KCo<sub>2</sub>Sb<sub>2</sub> [No. 139]; ML-r²SCAN; K<sub>0</sub>: 31.5 GPa
Y<sub>4</sub>MgZrBi<sub>4</sub> [No. 109]; ML-r²SCAN; K<sub>0</sub>: 62 GPa
In0.125Al0.8125Ga0.0625N/In0.0625Ga0.9375N on AlN(0001); ML-HSE06 with spin–orbit coupling (remark: this method failed a lab check); conduction band offset ΔE<sub>c</sub> (positive if lower in In<sub>0.125</sub>Al<sub>0.8125</sub>Ga<sub>0.0625</sub>N): -0.70 eV
Y<sub>2</sub>Ni<sub>4</sub>AuGe<sub>3</sub> [No. 115]; ML-r²SCAN; ħω_p: 4.37 eV